Machine-learning estimates, not calculations

Task: estimate the ML-predicted r²SCAN+rVV10 result for Pmmn Cu3Al(001) on P6/mmm TiB2(10-11).
Answer: ideal work of separation 3.3 J m⁻²

Task: estimate the ML-predicted r²SCAN+rVV10 result for the Ba₃Nb₂O₈(0001) [R3̄m]/InN(101̄0) [P6₃mc] interface.
Answer: ideal work of separation 0.9 J m⁻²

Task: estimate the ML-predicted r²SCAN+rVV10 result for the BaO₂(110) [I4/mmm]/BN(0001) [P6₃/mmc] interface.
Answer: ideal work of separation 0.4 J m⁻²

Q: What does ML-predicted r²SCAN+rVV10 give for the Ta(110) [Im3̄m]/SrMg₂Sb₂(0001) [P3̄m1] interface (remark: this method failed a lab check: work of separation)?
A: The ideal work of separation is 1.7 J m⁻².

Task: estimate the ML-predicted r²SCAN+rVV10 result for C2/m MgV2O6(001) on P42/mnm ZnF2(110).
Answer: ideal work of separation 0.5 J m⁻²

Q: What does ML-predicted r²SCAN+rVV10 give for the MgSiN₂(100) [Pna2₁]/RbN₃(101) [I4/mcm] interface?
A: The ideal work of separation is 0.9 J m⁻².

Q: What does ML-predicted r²SCAN+rVV10 give for the ScSe(100) [Fm3̄m]/CaWO₄(001) [I4₁/a] interface (remark: this method failed a lab check: work of separation)?
A: The ideal work of separation is 1 J m⁻².

Task: estimate the ML-predicted r²SCAN+rVV10 result for the Sr₂NBr(101̄1) [R3̄m]/RbYS₂(101̄1) [R3̄m] interface.
Answer: ideal work of separation 0.7 J m⁻²

Task: estimate the ML-predicted r²SCAN+rVV10 result for the Cr₃C₂(001) [Pnma]/Rh(100) [Fm3̄m] interface.
Answer: ideal work of separation 6 J m⁻²

Q: What does ML-predicted r²SCAN+rVV10 give for the Rb₂SnCl₆(100) [Fm3̄m]/SrZrN₂(101̄4) [R3̄m] interface?
A: The ideal work of separation is 0.4 J m⁻².

Task: estimate the ML-predicted r²SCAN+rVV10 result for Pm-3n Nb3Ge(100) on P-6m2 MoP(10-10).
Answer: ideal work of separation 3.6 J m⁻²

Task: estimate the ML-predicted r²SCAN+rVV10 result for Pm-3m TmAu(110) on P3121 GeO2(10-11) (remark: this method failed a lab check: work of separation).
Answer: ideal work of separation 3 J m⁻²

Task: estimate the ML-predicted r²SCAN+rVV10 result for the Nb(110) [Im3̄m]/In₂Si₂O₇(110) [C2/m] interface (remark: this method failed a lab check: work of separation).
Answer: ideal work of separation 2.8 J m⁻²

Q: What does ML-predicted r²SCAN+rVV10 give for C2/m Ni3Sn4(001) on P-6m2 NbN(10-12)?
A: The ideal work of separation is 3.5 J m⁻².

Task: estimate the ML-predicted r²SCAN+rVV10 result for the W(110) [Im3̄m]/FeS₂(100) [Pa3̄] interface (remark: this method failed a lab check: work of separation).
Answer: ideal work of separation 3 J m⁻²

Task: estimate the ML-predicted r²SCAN+rVV10 result for the Ru₅Si₃(010) [Pbam]/YSi₂(112̄0) [P6/mmm] interface.
Answer: ideal work of separation 3.5 J m⁻²

Task: estimate the ML-predicted r²SCAN+rVV10 result for the PtSn(101̄0) [P6₃/mmc]/Sr₂TiO₄(110) [I4/mmm] interface (remark: this method failed a lab check: work of separation).
Answer: ideal work of separation 0.7 J m⁻²

Q: What does ML-predicted r²SCAN+rVV10 give for the Ti(101̄0) [P6₃/mmc]/Tb(101̄0) [P6₃/mmc] interface?
A: The ideal work of separation is 3 J m⁻².

Task: estimate the ML-predicted r²SCAN+rVV10 result for Ca(001) on ScN(001) (rock salt structure) (remark: this method failed its lab check).
Answer: ideal work of separation 1 J m⁻²

Q: What does ML-predicted r²SCAN+rVV10 give for the CuMnAs(100) [P4/nmm]/Zr₃AlN(001) [Cmcm] interface?
A: The ideal work of separation is 2.8 J m⁻².

Task: estimate the ML-predicted r²SCAN+rVV10 result for the Ir(110) [Fm3̄m]/SrSe(100) [Fm3̄m] interface (remark: this method failed a lab check: work of separation).
Answer: ideal work of separation 1.6 J m⁻²

Q: What does ML-predicted r²SCAN+rVV10 give for the LaPd₃(111) [Pm3̄m]/Ba₂ZnN₂(001) [I4/mmm] interface (remark: this method failed a lab check: work of separation)?
A: The ideal work of separation is 1.1 J m⁻².

Q: What does ML-predicted r²SCAN+rVV10 give for the Pd₇Se₂(001) [P2₁/c]/KMgF₃(100) [Pm3̄m] interface (remark: this method failed a lab check: work of separation)?
A: The ideal work of separation is 0.5 J m⁻².

Task: estimate the ML-predicted r²SCAN+rVV10 result for the TbZn(110) [Pm3̄m]/TiB₂(101̄1) [P6/mmm] interface.
Answer: ideal work of separation 2.9 J m⁻²

Task: estimate the ML-predicted r²SCAN+rVV10 result for the KF(100) [Fm3̄m]/SiO₂(001) [P4₁2₁2] interface.
Answer: ideal work of separation 0.7 J m⁻²

Task: estimate the ML-predicted r²SCAN+rVV10 result for P-31m Ta2N(11-2-1) on I4/mmm Bi2O2Te(112) (remark: this method failed a lab check: work of separation).
Answer: ideal work of separation 2.2 J m⁻²

Q: What does ML-predicted r²SCAN+rVV10 give for Fm-3m Au(111) on I4/mmm VNi3(112)?
A: The ideal work of separation is 3.4 J m⁻².

Task: estimate the ML-predicted r²SCAN+rVV10 result for Cmcm YGe(010) on Pm-3m ScRh3(100).
Answer: ideal work of separation 3.9 J m⁻²

Q: What does ML-predicted r²SCAN+rVV10 give for the Mo₂N(101) [I4₁/amd]/ThGe(100) [Fm3̄m] interface?
A: The ideal work of separation is 3.7 J m⁻².

Q: What does ML-predicted r²SCAN+rVV10 give for the Ca(001)/Al-terminated Ti₃AlC₂(0001) interface (remark: this method has passed no lab check, and failed one on pairs that react)?
A: The ideal work of separation is 1.7 J m⁻².

Task: estimate the ML-predicted r²SCAN+rVV10 result for I41md NbAs(103) on C2/m Al2O3(100) (remark: this method failed a lab check: work of separation).
Answer: ideal work of separation 0.4 J m⁻²

Task: estimate the ML-predicted r²SCAN+rVV10 result for P63/mmc BaAgSb(0001) on P63/mmc BN(0001).
Answer: ideal work of separation 0.3 J m⁻²